Ba1 Cl3 Tl1 (Pm-3m); ML-estimated C44; 7.4 gigapascals